Surrogate-model predictions

C, -1 state of substitutional Re on the C sublattice diffusing with a C vacancy, diamond-cubic; estimated HSE06; migration barrier 8.03 eV
monoclinic ZrO2, Mo_i, q = +6; ML-HSE06; activation energy for migration 2.18 eV
Co (space group P63/mmc), vacancy-mediated antimony diffusion, hcp, on Co's site, paired with a vacancy of Co; ML-estimated r2SCAN; activation energy for migration 0.91 eV
AlAs (space group F-43m), interstitially diffusing Bi in the +1 charge state, zinc-blende; surrogate HSE06; migration barrier 1.28 eV
Ge (space group Fd-3m), Sb_Ge + V_Ge complex with charge +1, diamond-cubic; estimated HSE06; migration enthalpy 0.96 eV
CaF2, Te(i) with charge 0, fluorite-type; estimated r2SCAN; activation energy for migration 0.8 eV
SiC (space group F-43m), interstitially diffusing P [+1], 3C; ML-r2SCAN; activation energy for migration 1.98 eV
YF3 (space group Pnma), N hopping via vacancies, orthorhombic, on F's site, paired with a vacancy of F, charge +1; estimated r2SCAN; migration barrier 0.68 eV
ZnSe (space group F-43m), La migration by the vacancy mechanism, zinc-blende, on Zn's site, paired with a vacancy of Zn, charge -1; ML-r2SCAN; migration barrier 1.75 eV
ZnO (space group P63mc), interstitial Mo atoms in the +4 charge state, wurtzite; ML-predicted r2SCAN; energy barrier for diffusion (excluding formation) 1.37 eV
CdTe (space group F-43m), Cu_Cd bound to a nearest-neighbour Cd vacancy carrying total charge -3, zinc-blende; surrogate r2SCAN; kinetic barrier to long-range diffusion 1.31 eV
ZnS (space group F-43m), substitutional F on the S sublattice diffusing with a S vacancy [-1], zinc-blende; estimated r2SCAN; hopping barrier for long-range diffusion 2.61 eV
InP (space group F-43m), diffusing Ti interstitials in the +1 charge state, zinc-blende; ML-estimated HSE06; kinetic barrier to long-range diffusion 1.33 eV
SiO2 (space group P3221), vacancy-mediated C diffusion, α-quartz, on O's site, paired with a vacancy of O, charge +2; ML-HSE06; migration enthalpy 3.83 eV
GeO2, interstitial Mo atoms carrying total charge +4, rutile; estimated r2SCAN; migration barrier 1.72 eV
Si2N2O (space group Cmc21), Mn on interstitial sites carrying total charge 0, orthorhombic; ML-estimated HSE06; long-range migration barrier 0.31 eV
BAs, Br on interstitial sites in charge state -1, zinc-blende; estimated r2SCAN; diffusion barrier 1.48 eV
wurtzite GaN, interstitial Ru atoms in the 0 charge state; ML-predicted HSE06; rate-limiting migration barrier 1.42 eV
BeO, +1 state of interstitial Ga, wurtzite; surrogate r2SCAN; hopping barrier for long-range diffusion 0.87 eV
ZrN (space group Fm-3m), ruthenium hopping via vacancies, rock-salt, on N's site, paired with a vacancy of N; surrogate r2SCAN; long-range migration barrier 4.31 eV
ZnTe (space group F-43m), vacancy-mediated Ti diffusion, zinc-blende, on Zn's site, paired with a vacancy of Zn, charge 0; ML-estimated r2SCAN; migration energy 1.4 eV
Y3Al5O12 (space group Ia-3d), interstitially diffusing Ta, q = +2, garnet; ML-estimated HSE06; diffusion barrier 1.45 eV
rutile SnO2, -4 state of Ge_Sn + V_Sn complex; estimated HSE06; hopping barrier for long-range diffusion 2.51 eV
Y2O3 (space group Ia-3), Ge migration by the interstitial mechanism, bixbyite, charge +2; estimated r2SCAN; rate-limiting migration barrier 1.5 eV